Estimates, from a fitted model

ML-estimated Debye temperature [K]
BaCu2SnO4 (barium copper tin oxide) | 300
CaGe2Pd | 298
Pd0.56W0.44 | 355
Ag5SiNi4 | 285
GdMn3B2 (gadolinium manganese boride) | 490
LaCuC2 | 402
Hf0.8Ti3.2Cu2O | 364
intermetallic YGa2Zr | 347
intermetallic Tb2Zr3Ni2 | 217
intermetallic SnAuPt5 | 211
Ba19In4.5La4.5N9 [C2/m] | 156
intermetallic SrPdMg | 222
ZrCoP (zirconium cobalt phosphide) | 529
CeRhSn5 | 227
MgNd2Ir0.15Pt0.85O6 | 407
Sr2Ga4Ni5 | 286
KGa2 | 253
Cd(MnSb)6 | 240
intermetallic Zr2Ni0.86Fe0.14 | 225
TaGeS2 | 274
Mn2Ba2CuAs2O2 | 259
Cr6Sn6Ge (chromium tin germanide) | 319
CeCoP (cerium cobalt phosphide) [Pnma, No. 62] | 328
Ta3Tl | 197
antimony(V) fluoride | 234
LuBeGa6Bi4Sb3 | 191
intermetallic Na13Sr2 | 154
SrCdSb2 (strontium cadmium antimonide) | 198
intermetallic Ti0.1Nb0.9 [Im-3m, No. 229] | 264
CaGe13 (calcium germanide) | 300
SrCo2Sb2 (strontium cobalt antimonide) | 222
SbOs2 [P4/nmm, No. 129] | 284